Surrogate-model predictions

Q: What does ML-estimated HSE06 hybrid DFT give for the complex formed by an In substitutional on Hf and a Li substitutional on Hf (In(Hf)–Li(Hf)) in monoclinic hafnium dioxide [P2_1/c, monoclinic] (remark: shallow levels aren't counted)?
A: The double acceptor level (-/2-) above Ev is 1.41 eV.